{"formula": "glassy W0.82Al0.18O1.42N0.87", "xc": "ML-r2SCAN+rVV10", "remark": "a learned potential made the glass", "formation energy per atom [eV atom⁻¹]": -1.73}
{"formula": "YHf2Zr2GaNi16", "sg": "Cmcm", "xc": "ML-r²SCAN", "K_0 [GPa]": 181}